BPtS4 (P2_1/c, no. 14) was studied in ML-r2SCAN, where its modulus of elasticity in shear equals 16.2 GPa.

Within ML-r2SCAN, the Be2SnS2(010) surface (Cmcm, no. 63) is found to have a surface formation energy of 0.25 J/m².

the SrB2O4(0001) surface (R-3c, no. 167) (from the bulk band edges) was studied in ML-r2SCAN, where its ionization energy equals 6.24 eV.

Within ML-r2SCAN, In and Ba on each other's sites in Ba6AgIn (I4/mmm, no. 139) (charge: 0) is found to have a total energy change on exchanging the positions of two nearby atoms of 1.16 eV.